Surrogate-model predictions

| formula | theory | remark | work of separation [J/m²] |
|---|---|---|---|
| Ca(111) on a SiO<sub>2</sub>(001) (α-cristobalite structure) substrate | ML-r2SCAN+rVV10 | this method failed a lab check: a work of adhesion's change between two substrates | 2.82 |
| Fm-3m LaS(100) on I4/mmm In(101) | ML-r2SCAN+rVV10 | - | 1.2 |
| Amm2 BaTiO<sub>3</sub>(010) on Fdd2 Sr<sub>3</sub>As<sub>4</sub>(010) | ML-r2SCAN+rVV10 | - | 0.96 |
| C2/m Ni<sub>3</sub>Sn<sub>4</sub>(001) on Fm-3m DyH<sub>2</sub>(110) | ML-r2SCAN+rVV10 | - | 1.58 |
| Bi(0001) on an YTaO<sub>4</sub>(010) (M′-fergusonite type) substrate | ML-r2SCAN+rVV10 | this method failed a lab check: a work of adhesion's change between two substrates | 0.36 |
| Pm-3m Fe4N(111) on F-43m CdTe(110) | ML-r2SCAN+rVV10 | this method failed a lab check: work of separation | 1.78 |
| Nb(110) on a ScPO<sub>4</sub>(100) (zircon type) substrate | ML-r2SCAN+rVV10 | this method failed a lab check: a work of adhesion's change between two substrates | 1.16 |
| Sb(0001) on an YB<sub>2</sub>(10−11) (aluminium diboride type) substrate | ML-r2SCAN+rVV10 | this method has passed no lab check, and failed one on pairs that react | 1.2 |
| P-3m1 BaMg2Bi2(10-11) on Pna21 ZnCl2(100) | ML-r2SCAN+rVV10 | - | 0.81 |
| Fm-3m SrO(100) on Pnma Cs<sub>2</sub>S(100) | ML-r2SCAN+rVV10 | - | 0.3 |
| Cmcm ScSi(010) on P6<sub>3</sub>/mmc La(0001) | ML-r2SCAN+rVV10 | - | 1.88 |
| C2 Ni<sub>5</sub>Ge<sub>3</sub>(100) on I-42d AgAlTe<sub>2</sub>(101) | ML-r2SCAN+rVV10 | this method failed a lab check: work of separation | 1.66 |
| Pm-3m CoAl(110) on Im-3m Mo(111) | ML-r2SCAN+rVV10 | - | 4.19 |
| Fm-3m Al(111) on Pbam PbZrO<sub>3</sub>(011) | ML-r2SCAN+rVV10 | this method failed a lab check: work of separation | 1.28 |
| P4/mmm Sr<sub>2</sub>Nb<sub>5</sub>O<sub>9</sub>(001) on Pm-3m ErMg(100) | ML-r2SCAN+rVV10 | - | 2.53 |
| Fd-3m LaPt2(111) on P-3m1 Li2CeP2(0001) | ML-r2SCAN+rVV10 | this method failed a lab check: work of separation | 1.83 |
| Fm-3m InTe(111) on P-3m1 Ba<sub>5</sub>Ta<sub>4</sub>O<sub>15</sub>(0001) | ML-r2SCAN+rVV10 | this method failed a lab check: work of separation | 0.36 |
| Pnma Cs<sub>2</sub>S(101) on Pmc2<sub>1</sub> InGaN<sub>2</sub>(010) [wurtzite (10-10)] | ML-r2SCAN+rVV10 | - | 0.82 |
| I-43d Y2C3(100) on Fm-3m AgBr(100) | ML-r2SCAN+rVV10 | this method failed a lab check: work of separation | 1.53 |
| Be(0001) on BaWO4(001) (scheelite structure) | ML-r2SCAN+rVV10 | this method failed a lab check: a work of adhesion's change between two substrates | 0.52 |
| Fm-3m PbTe(100) on Pnma GeS(100) | ML-r2SCAN+rVV10 | - | 0.41 |
| Fm-3m SrTe(100) on P213 RuGe(100) | ML-r2SCAN+rVV10 | - | 1.41 |
| C2/m Hf2Te(001) on P21/m HfS3(001) | ML-r2SCAN+rVV10 | this method failed a lab check: work of separation | 1.18 |
| P6<sub>3</sub>/mmc MoS<sub>2</sub>(0001) on Cmcm Ca<sub>3</sub>VN<sub>3</sub>(100) | ML-r2SCAN+rVV10 | - | 0.77 |
| P63/mmc Ti2AlN(10-10) on P63/mmc Be(0001) | ML-r2SCAN+rVV10 | - | 2.08 |
| P2<sub>1</sub>2<sub>1</sub>2<sub>1</sub> As<sub>2</sub>O<sub>5</sub>(100) on Fd-3m Si(100) | ML-r2SCAN+rVV10 | - | 2.73 |
| P6/mmm CoSn(20-21) on Pm-3m LaB<sub>6</sub>(111) | ML-r2SCAN+rVV10 | - | 1.7 |
| Fm-3m Co(110) on Pm-3m ThRh3(100) | ML-r2SCAN+rVV10 | - | 4.29 |
| P-3m1 Li<sub>2</sub>CeP<sub>2</sub>(0001) on Pnma PbBr<sub>2</sub>(001) | ML-r2SCAN+rVV10 | - | 0.37 |
| Fm-3m PrH<sub>2</sub>(110) on Fddd RuAl<sub>2</sub>(001) | ML-r2SCAN+rVV10 | this method failed a lab check: work of separation | 1.78 |
| Os(0001) on a B-terminated Ta<sub>2</sub>B(001) (CuAl2 type) substrate | ML-r2SCAN+rVV10 | this method has passed no lab check, and failed one on pairs that react | 5.66 |
| Pmmn Cu<sub>3</sub>Sn(100) on Fm-3m PbTe(111) | ML-r2SCAN+rVV10 | this method failed a lab check: work of separation | 0.65 |